Machine-learning estimates, not calculations

Im-3m Fe(100) on Pm-3m CsHgF3(100); ML-estimated r2SCAN+rVV10 (remark: this method failed a lab check: work of separation); separation work 2.48 J/m^2
tetragonal BaNb4O6 (001)/cubic TiCoSb (100) junction; ML-estimated r2SCAN+rVV10 (remark: this method failed a lab check: work of separation); separation work 1.71 J/m^2
tetragonal CoSn2 (101)/hexagonal V2AlC (10-10) junction; ML-estimated r2SCAN+rVV10; separation work 1.86 J/m^2
cubic Laves phase PrPt2 (111)/monoclinic MoO2 (10-1) junction; ML-estimated r2SCAN+rVV10; separation work 2.99 J/m^2
orthorhombic CsCuO (110)/1:2 ordered perovskite Ba3MgNb2O9 (0001) junction; ML-estimated r2SCAN+rVV10; separation work 1.07 J/m^2
L12 Ni3Si (110)/orthorhombic K2PtS2 (011) junction; ML-estimated r2SCAN+rVV10 (remark: this method failed a lab check: work of separation); separation work 1.57 J/m^2
P-3m1 BaMg2Sb2(0001) on P-62m CaAgP(10-10); ML-estimated r2SCAN+rVV10; separation work 1.31 J/m^2
fcc Ag (100)/orthorhombic Ag3Sn (001) junction; ML-estimated r2SCAN+rVV10; separation work 1.94 J/m^2
cubic HfRu (110)/hexagonal TaS2 (0001) junction; ML-estimated r2SCAN+rVV10; separation work 2.51 J/m^2
cubic InAs (111)A/cubic GaSb (111)A junction; ML-estimated r2SCAN+rVV10; separation work 1.53 J/m^2
Os(0001) on Mo2B(101) (CuAl2 structure); ML-estimated r2SCAN+rVV10 (remark: this method has passed no lab check, and failed one on pairs that react); ideal work of separation (W_sep) 5.39 J/m^2
tetragonal W2B (101)/trigonal Sc2C (0001) junction; ML-estimated r2SCAN+rVV10; separation work 3.75 J/m^2
tetragonal V5Si3 (101)/hexagonal Na3Sb (0001) junction; ML-estimated r2SCAN+rVV10 (remark: this method failed a lab check: work of separation); separation work 1.2 J/m^2
orthorhombic Pd3S (001)/rhombohedral NaLuS2 (0001) junction; ML-estimated r2SCAN+rVV10 (remark: this method failed a lab check: work of separation); separation work 1.12 J/m^2
orthorhombic CoB (110)/δ-NbN (100) junction; ML-estimated r2SCAN+rVV10; separation work 3.13 J/m^2
CsCl-type YbIn (110)/rhombohedral LaCuO3 (11-20) junction; ML-estimated r2SCAN+rVV10; separation work 3.85 J/m^2
Pm-3m CuAu3(110) on P63/mmc Ti(10-11); ML-estimated r2SCAN+rVV10; separation work 4.19 J/m^2
rhombohedral MoB2 (01-12)/orthorhombic YF3 (010) junction; ML-estimated r2SCAN+rVV10 (remark: this method failed a lab check: work of separation); separation work 0.67 J/m^2
rhombohedral PtTe (0001)/cubic Cu3Au (111) junction; ML-estimated r2SCAN+rVV10; separation work 1.34 J/m^2
Fm-3m LaMg3(111) on P-1 Ca2V2O7(100); ML-estimated r2SCAN+rVV10 (remark: this method failed a lab check: work of separation); separation work 1.73 J/m^2
tetragonal Mo5Ge3 (110)/hexagonal LiPd (10-10) junction; ML-estimated r2SCAN+rVV10; separation work 3.21 J/m^2
Fm-3m GdSb(100) on P21/m ZrTe3(001); ML-estimated r2SCAN+rVV10; separation work 0.97 J/m^2
L10 NbIr (101)/rosiaite-type PbSb2O6 (10-11) junction; ML-estimated r2SCAN+rVV10 (remark: this method failed a lab check: work of separation); separation work 2.83 J/m^2
cubic CdSe (110)/cubic RbGeI3 (110) junction; ML-estimated r2SCAN+rVV10; separation work 0.25 J/m^2